bismuth antimonate [#52], Cr-on-Bi substitution
functional: ML-r²SCAN, against HSE06's band edges
deepest defect level measured from the nearest band edge: 1.62 eV

YSc3O6 (yttrium scandium oxide) [#206], Cr-on-Sc substitution
functional: ML-r²SCAN, against HSE06's band edges
deepest defect level measured from the nearest band edge: 1.89 eV

Tl3NbO4 (thallium niobium oxide) [#31], As-on-O substitution
functional: ML-r²SCAN, against HSE06's band edges
deepest defect level measured from the nearest band edge: 1.24 eV

Rb3Mg2Cl7 (rubidium magnesium chloride) [#139], interstitial F
functional: ML-r²SCAN+rVV10, against HSE06's band edges
deepest defect level measured from the nearest band edge: 1.85 eV

Zn4Se3S [R3m], interstitial H
functional: ML-r²SCAN, against HSE06's band edges
deepest defect level measured from the nearest band edge: 0.87 eV

Be4BPS4 [#160], Li-on-Be substitution
functional: ML-r²SCAN, against HSE06's band edges
deepest defect level measured from the nearest band edge: 0.431 eV

Si4Te5Se3 [#14], Sb-on-Te substitution
functional: ML-r²SCAN+rVV10, against HSE06's band edges
deepest defect level measured from the nearest band edge: 0.94 eV

NiSi64 (nickel silicide) [#166], Ga-on-Si substitution
functional: ML-r²SCAN, against HSE06's band edges
deepest defect level measured from the nearest band edge: 0.117 eV

Ca2Si7O16 [#117], Ag-on-Ca substitution
functional: ML-r²SCAN, against HSE06's band edges
deepest defect level measured from the nearest band edge: 2.58 eV

HgMgGe2N4 [#82], Hg self-interstitial
functional: ML-r²SCAN+rVV10, against HSE06's band edges
deepest defect level measured from the nearest band edge: 0.414 eV

BiCu2SbS4 [Pm], interstitial Ni
functional: ML-r²SCAN+rVV10, against HSE06's band edges
deepest defect level measured from the nearest band edge: 0.50 eV

SiSF2 [#38], B-on-Si substitution
functional: ML-r²SCAN+rVV10, against HSE06's band edges
deepest defect level measured from the nearest band edge: 2.12 eV

Cd2ZrSiSb2P2 [#23], Sn-on-Si substitution
functional: ML-r²SCAN, against HSE06's band edges
deepest defect level measured from the nearest band edge: 0.162 eV

Ba2MgH6 (barium magnesium hydride) [#225], K-on-Ba substitution
functional: ML-r²SCAN+rVV10, against HSE06's band edges
deepest defect level measured from the nearest band edge: 1.28 eV

Sc2PtO4 [Ama2], interstitial F
functional: ML-r²SCAN, against HSE06's band edges
deepest defect level measured from the nearest band edge: 0.70 eV

calcium gallate [#14], interstitial S
functional: ML-r²SCAN, against HSE06's band edges
deepest defect level measured from the nearest band edge: 2.03 eV